Estimates for ideal, clean interfaces

According to ML-r2SCAN+rVV10, Pd₇Se₄(010) deposited on RuIn₃(101) (remark: this method failed a lab check: work of separation) has a work of separation of 2.47 J/m². According to ML-r2SCAN+rVV10, Pt(100) deposited on Cs₂TeBr₆(111) (remark: this method failed a lab check: work of separation) has a work of separation of 0.71 J/m². At the ML-r2SCAN+rVV10 level, Im-3m Ta(110) on Fm-3m Rh(100) shows a work of separation of 6.57 J/m². According to ML-r2SCAN+rVV10, TiB₂(10-12) deposited on InP(100) (remark: this method failed a lab check: work of separation) has a work of separation of 2.88 J/m². According to ML-r2SCAN+rVV10, PrHg(110) deposited on VB₂(10-12) has a work of separation of 2.65 J/m². At the ML-r2SCAN+rVV10 level, K(110) on NaCl(001) (rock salt structure) (remark: this method failed a lab check: a work of adhesion's change between two substrates) shows a work of separation of 0.23 J/m². According to ML-r2SCAN+rVV10, V₃Ge(110) deposited on Ta₅B₆(010) has a work of separation of 5.81 J/m². At the ML-r2SCAN+rVV10 level, Ti₂InN(0001) deposited on Bi₂Te₂Se(0001) (remark: this method failed a lab check: work of separation) shows a work of separation of 2.21 J/m². According to ML-r2SCAN+rVV10, Ge₃N₄(10-10) deposited on BaZrO₃(110) has a work of separation of 1.95 J/m². According to ML-r2SCAN+rVV10, Nb₄O₅(100) deposited on CaZn₂As₂(10-11) (remark: this method failed a lab check: work of separation) has a work of separation of 1.57 J/m². According to ML-r2SCAN+rVV10, CrB(111) deposited on CrO₂(110) has a work of separation of 2.36 J/m². At the ML-r2SCAN+rVV10 level, tetragonal MoO₂(100) deposited on PdHg(110) shows a work of separation of 0.83 J/m². According to ML-r2SCAN+rVV10, LaZn₅(0001) deposited on Al(100) has a work of separation of 2.27 J/m². According to ML-r2SCAN+rVV10, I41/amd WB(001) on P63/mmc Tc(10-10) has a work of separation of 5.41 J/m². At the ML-r2SCAN+rVV10 level, BaS₃(100) deposited on SrS(100) shows a work of separation of 0.45 J/m². At the ML-r2SCAN+rVV10 level, SrHfO₃(001) deposited on CaZrO₃(100) shows a work of separation of 3.22 J/m². According to ML-r2SCAN+rVV10, IrO₂(110) deposited on MgAu(110) has a work of separation of 2.93 J/m². According to ML-r2SCAN+rVV10, LaCuO₃(01-12) deposited on GaAs(100) (remark: this method failed a lab check: work of separation) has a work of separation of 2.86 J/m². According to ML-r2SCAN+rVV10, Fm-3m CaF2(110) on Pnma GdGaO3(001) has a work of separation of 1.55 J/m². According to ML-r2SCAN+rVV10, Ti₃O(0001) deposited on HgI₂(001) (remark: this method failed a lab check: work of separation) has a work of separation of 2.46 J/m². According to ML-r2SCAN+rVV10, Hf(0001) deposited on NbPd₃(101) has a work of separation of 4.39 J/m². At the ML-r2SCAN+rVV10 level, Hf₂S(10-10) deposited on AgScSe₂(10-10) (remark: this method failed a lab check: work of separation) shows a work of separation of 1.76 J/m². At the ML-r2SCAN+rVV10 level, Cd(0001) deposited on Pd₃B(001) shows a work of separation of 2.26 J/m². At the ML-r2SCAN+rVV10 level, Ta₂AlC(0001) deposited on MoO₃(100) (remark: this method failed a lab check: work of separation) shows a work of separation of 3.36 J/m².